# Values estimated by a neural network for real and hypothetical materials

With ML-DFT (r2SCAN), we obtain for Y2CoGeSi [C2/m] a resistivity times mean free path along best axis of 26.0 ×10⁻¹⁶ Ω m². With ML-DFT (r2SCAN), we obtain for NiCuSb4 [P63/m] a resistivity times mean free path along best axis of 14.4 ×10⁻¹⁶ Ω m². Calculations on CeRh₃SnZn₉ [Pmma] with ML-DFT (r2SCAN) yield a resistivity times mean free path along best axis of 14.2 ×10⁻¹⁶ Ω m². With ML-DFT (r2SCAN), we obtain for CoVAl4 [Cmcm] a resistivity times mean free path along best axis of 21.8 ×10⁻¹⁶ Ω m². With ML-DFT (r2SCAN), we obtain for La3Au2In9 [Immm] a resistivity times mean free path along best axis of 21.5 ×10⁻¹⁶ Ω m². Calculations on ScSiTi [Fmmm] with ML-DFT (r2SCAN) yield a resistivity times mean free path along best axis of 19.1 ×10⁻¹⁶ Ω m². Calculations on Co₂La₂Sr [I4/mmm] with ML-DFT (r2SCAN) yield a resistivity times mean free path along best axis of 41.2 ×10⁻¹⁶ Ω m². Calculations on EuPtCa [Pnma] with ML-DFT (r2SCAN) yield a resistivity times mean free path along best axis of 30.5 ×10⁻¹⁶ Ω m². Calculations on Co₄CuEr₂Sb₃ [P-4m2] with ML-DFT (r2SCAN) yield a resistivity times mean free path along best axis of 22.3 ×10⁻¹⁶ Ω m². Calculations on Ag₃Pd₄ [Pbam] with ML-DFT (r2SCAN) yield a resistivity times mean free path along best axis of 9.9 ×10⁻¹⁶ Ω m². With ML-DFT (r2SCAN), we obtain for Au₄CaGa₃Sr₂ [P-4m2] a resistivity times mean free path along best axis of 14.3 ×10⁻¹⁶ Ω m². With ML-DFT (r2SCAN), we obtain for Fe₃Mo₇Zr₆ [I2₁2₁2₁] a resistivity times mean free path along best axis of 19.1 ×10⁻¹⁶ Ω m².